These calculated values have been blurred a little, so none is exact.

Approximate r²SCAN+rVV10 with HSE06 band edges predicts the conduction-band offset (film minus the substrate) for the AlAs(110)/CdP2(100) interface to be -0.5 eV.
Within approximate r²SCAN+rVV10 with HSE06 band edges, the p-type barrier height for Te(10-10) covered by LuRh2(110) (remark: this method failed a lab check: a barrier's change between two metals on one substrate) comes to about -0.04 eV.
Approximate DFT-HSE06 (2+/1+) charge transition level above the VBM for a complex of Mg incorporated on the Hf sublattice and Ti incorporated on the Hf sublattice in ordered Hf0.5Zr0.5O2 (Pc, no. 7, an ordered alloy) (remark: the host may rearrange around Mg_Hf–Ti_Hf(+2); the host may rearrange around Mg_Hf–Ti_Hf(+1)): 0.4 eV.
For a vacancy on the O sublattice in cubic Sc2O3, the (2+/1+) charge transition level above the VBM at the approximate PBE0 level of theory is 3.86 eV.
What does approximate DFT-r2SCAN give for the lowest energy found relative to the nearest-neighbour configuration for defects 4.72 Å apart in charge state +1 of a complex of Ca incorporated on the Y sublattice and a vacancy on the O sublattice in cubic Y2O3? about 0.3 eV.
Evaluating the association energy (Fermi energy at the conduction band edge, energy cost of separating the pair) for Ga on Si's site next to Sb on Si's site in zinc-blende SiGe (F-43m, an ordered alloy) with approximate DFT-HSE06 gives -0.31 eV.
The approximate r²SCAN+rVV10 data give the work of separation for VN(100) deposited on cubic CdSe(100) (remark: this method failed a lab check: work of separation) as about 0.73 J m-2.
The value we adopt for the approximate DFT-r2SCAN upper bound for the barrier height of long-range 3-D migration of Sn migration by the interstitial mechanism in Ga2O3 (C2/m, β-phase, charge +4) (remark: r2SCAN's barrier changed by +0.36 eV from the smaller supercell to the larger, so it may not be converged in the cell's size; In r2SCAN a form with the displaced host atom further from the guest, or the host further rearranged, lies up to 0.5 eV below the lowest compact form) is 2.3 eV.
According to approximate DFT-r2SCAN, the interfacial segregation energy (Ge bulk reference) for Tl_Ge or Tl_Si at the Si0.5Ge0.5/Ge(001) heterointerface (1.55×10¹⁴ per cm²) (remark: the alloy is an ordered stand-in) equals about 0.1 eV.
The predicted conduction-band offset (second layer minus the first layer) for InP/In0.1875Al0.75Ga0.0625As on InP(001), using approximate HSE06+SOC, is about 0.54 eV.
What does approximate DFT-HSE06 give for the (1+/0) charge transition level below the CBM of a complex of a substitutional Zn atom and an interstitial F atom in Si? 1.0 eV.
We consider interstitial boron occupying a film void with no near neighbours (site 1) in model 15 of the amorphous Ti0.50(Si,Ge)0.50-on-Si0.5Ge0.5 contact, for which the approximate r²SCAN (VASP, relaxed) electron Schottky barrier shift ΔφBn is -0.02 eV.
Next is Si0.09375Ge0.90625/Si on Si(001), where approximate HSE06+SOC puts the conduction-band offset (second layer minus the first layer) at about -0.23 eV.
